- HfZr3Sc3V9N16 (I2_12_12_1), vacancy-mediated N self-diffusion, path: the easiest: ML-r2SCAN on a learned potential's paths migration energy ΔEm 2.5 eV